# A fitted model's guesses for materials that may not exist

[ML-DFT (r2SCAN)] In₃Mg₈As₂ [Cmmm, orthorhombic]: reflectance at 550 nm = 52.7 %